ML-r2SCAN+rVV10 gives monoclinic B8H5CuN2O2 (P21/c, monoclinic) a hole effective mass mp* of 4.4 mₑ.
ML-hybrid DFT (HSE06) predicts that monoclinic BaCd2Cl6 (C2/m, monoclinic) has a predicted Eg of 5.21 eV.
ML-DFT (r2SCAN) gives trigonal Sn(OH)Br (P-3m1, trigonal) (temperature: 300) a direction-averaged phonon thermal conductivity of the isotopically pure crystal at 300 K from the Boltzmann transport equation with r2SCAN of 2.80 W/m-K.
ML-DFT (r2SCAN) predicts that amorphous SiO2/HfO2 with a mixed-oxide dipole layer (50% Be, 50% Sr, 10.9×10¹⁴ cations/cm²) (remark: a learned potential made the glass; this method failed a lab check; the HfO2 is largely crystalline) has a ΔVT of -0.661 V.
ML-r2SCAN+rVV10 predicts that non-crystalline Si26.5Ta5.8O67.6 (remark: a learned potential made the glass) has an energy of formation from the elements of -2.97 eV per atom.
ML-HSE06 with spin-orbit coupling where it matters, over all directions predicts that tetragonal Ba2Ca2Bi2S (I4/mmm, tetragonal) has an electron effective mass m* of 0.227 mₑ.
ML-DFT (r2SCAN) gives trigonal TiMoCrAl2C2 (P3m1, trigonal) a shear elastic modulus of 112 GPa.
ML-hybrid DFT (HSE06) gives ZrAuTl (F-43m) a predicted Eg of 0.56 eV.